Estimates, from a fitted model

For each compound: ML-estimated shear modulus [GPa]; ML-estimated volume per atom [Å³]
MgFe2F6, 39.8 11.74
ZrVNi, 45.3 15.73
YbSi3Ag, 46.1 18.31
La5Mg41, 24.0 25.2
molybdenum monocarbide (MoC), 238 10.25
BaTi4(VO4)6, 39.6 13.95
SnSi3Te4, 15.5 28.5
CaPb2, 14.4 29.9